- CuAu(101) on ZrO2(110) (polar orthorhombic hafnia structure): ML-r²SCAN+rVV10 with HSE06 band edges electron barrier 2.48 eV